Estimates for ideal, clean interfaces

{"compound": "P-Ti3AlC(110) deposited on cubic CsBr(100)", "method": "surrogate r2SCAN+rVV10", "remark": "this method failed a lab check: work of separation", "work of separation W_sep [J m⁻²]": 0.7}
{"compound": "tetragonal Sn(101) deposited on rhombohedral SrUO4(01-12)", "method": "surrogate r2SCAN+rVV10", "remark": "this method failed a lab check: work of separation", "work of separation W_sep [J m⁻²]": 0.9}
{"compound": "tetragonal Ba2CaWO6(112) deposited on tetragonal SrHCl(001)", "method": "surrogate r2SCAN+rVV10", "work of separation W_sep [J m⁻²]": 0.7}
{"compound": "cubic SrHg(110) deposited on palmierite-type Ba3V2O8(01-12)", "method": "surrogate r2SCAN+rVV10", "remark": "this method failed a lab check: work of separation", "work of separation W_sep [J m⁻²]": 1.1}
{"compound": "orthorhombic Sr2Ta2O7(010) deposited on cubic Ge(110)", "method": "surrogate r2SCAN+rVV10", "work of separation W_sep [J m⁻²]": 0.7}
{"compound": "cubic MgS(100) deposited on cubic Cs2TeBr6(100)", "method": "surrogate r2SCAN+rVV10", "work of separation W_sep [J m⁻²]": 0.2}
{"compound": "hexagonal PtSn(10-10) deposited on cubic CoSi(111)", "method": "surrogate r2SCAN+rVV10", "work of separation W_sep [J m⁻²]": 2.6}
{"compound": "orthorhombic V6Si5(110) deposited on tetragonal CoSn2(110)", "method": "surrogate r2SCAN+rVV10", "work of separation W_sep [J m⁻²]": 2.6}
{"compound": "tetragonal FeF2(001) deposited on tetragonal MnF2(100)", "method": "surrogate r2SCAN+rVV10", "work of separation W_sep [J m⁻²]": 0.9}
{"compound": "cubic AgBr(100) deposited on cubic KZnF3(100)", "method": "surrogate r2SCAN+rVV10", "work of separation W_sep [J m⁻²]": 0.7}
{"compound": "orthorhombic As2O5(100) deposited on NaCl-type LiI(100)", "method": "surrogate r2SCAN+rVV10", "work of separation W_sep [J m⁻²]": 1.3}
{"compound": "I4/mmm In(001) on Fm-3m PbS(100)", "method": "surrogate r2SCAN+rVV10", "remark": "this method failed a lab check: work of separation", "work of separation W_sep [J m⁻²]": 0.6}
{"compound": "B2 HoHg(100) deposited on tetragonal ZnGa2Te4(100)", "method": "surrogate r2SCAN+rVV10", "remark": "this method failed a lab check: work of separation", "work of separation W_sep [J m⁻²]": 2}
{"compound": "cubic LuNiSb(110) deposited on rhombohedral RbHoO2(0001)", "method": "surrogate r2SCAN+rVV10", "work of separation W_sep [J m⁻²]": 0.3}
{"compound": "R-3m B6P(10-11) on Fm-3m CsH(100)", "method": "surrogate r2SCAN+rVV10", "work of separation W_sep [J m⁻²]": 0.4}
{"compound": "monoclinic YNbO4(22-1) deposited on rhombohedral GeSb2Te4(0001)", "method": "surrogate r2SCAN+rVV10", "work of separation W_sep [J m⁻²]": 0.3}
{"compound": "P63/mmc Ti2GaC(0001) on Imma BaPbO3(110)", "method": "surrogate r2SCAN+rVV10", "remark": "this method failed a lab check: work of separation", "work of separation W_sep [J m⁻²]": 4.9}
{"compound": "R-3c Al6Ge5(10-11) on R-3 CaPdF6(01-12)", "method": "surrogate r2SCAN+rVV10", "work of separation W_sep [J m⁻²]": 4.2}
{"compound": "P42/mnm MoO2(100) on I41/amd Sn(110)", "method": "surrogate r2SCAN+rVV10", "work of separation W_sep [J m⁻²]": 0.6}
{"compound": "orthorhombic TiSi(110) deposited on orthorhombic YGe(001)", "method": "surrogate r2SCAN+rVV10", "work of separation W_sep [J m⁻²]": 1.9}
{"compound": "hexagonal Mg(0001) deposited on pyrite-type PdAs2(111)", "method": "surrogate r2SCAN+rVV10", "work of separation W_sep [J m⁻²]": 2}
{"compound": "cubic TiN(100) deposited on rhombohedral RbErS2(10-14)", "method": "surrogate r2SCAN+rVV10", "remark": "this method failed a lab check: work of separation", "work of separation W_sep [J m⁻²]": 0.7}
{"compound": "orthorhombic Y4C5(010) deposited on rhombohedral Sb(0001)", "method": "surrogate r2SCAN+rVV10", "work of separation W_sep [J m⁻²]": 1.3}
{"compound": "ζ-Fe2N-type V2C(010) deposited on antifluorite Na2O(111)", "method": "surrogate r2SCAN+rVV10", "remark": "this method failed a lab check: work of separation", "work of separation W_sep [J m⁻²]": 2}